formula, theory, remark, φBn [eV]
ZrAs on 3C-SiC(001), ML-r²SCAN with HSE06 band edges, this method failed a lab check, 0.43
V3Pt contact to α-Ga2O3 (0001), ML-r²SCAN with HSE06 band edges, this method failed a lab check, 0.35
Pd2As contact to Si (110), ML-r²SCAN with HSE06 band edges, this method failed a lab check, 0.62
TiPt3 contact to 4H-SiC (000-1), ML-r²SCAN with HSE06 band edges, this method failed a lab check, 1.11
CaSi on Ge(001), ML-r²SCAN with HSE06 band edges, this method failed a lab check, 0.43
ScZn contact to Cd2SeTe (001), ML-r²SCAN with HSE06 band edges, this method failed a lab check, -0.15
HfB2 on F-terminated diamond(110), ML-r²SCAN with HSE06 band edges, this method failed a lab check, 1.10
HfNi2Ga on AlGaAs2(001), ML-r²SCAN with HSE06 band edges, this method failed a lab check, 0.81
TaB2 on F-terminated diamond(001), ML-r²SCAN with HSE06 band edges, this method failed a lab check, 1.18
ZrGa2 contact to β-Ga2O3 (010), ML-r²SCAN with HSE06 band edges, this method failed a lab check, 0.11
PdAs2 contact to diamond (111), ML-r²SCAN with HSE06 band edges, this method failed a lab check, 4.05
Hf2Si contact to 3C-SiC (100), ML-r²SCAN with HSE06 band edges, this method failed a lab check, 0.43
TaPd3 contact to GaN (000-1), ML-r²SCAN with HSE06 band edges, this method failed a lab check, 1.20
ZrNi contact to InAs (110), ML-r²SCAN with HSE06 band edges, this method failed a lab check, -0.48
Zn contact to AlN (000-1), ML-r²SCAN with HSE06 band edges, this method failed a lab check, 3.04
TiRu contact to O-terminated diamond (110), ML-r²SCAN with HSE06 band edges, this method failed a lab check, 3.45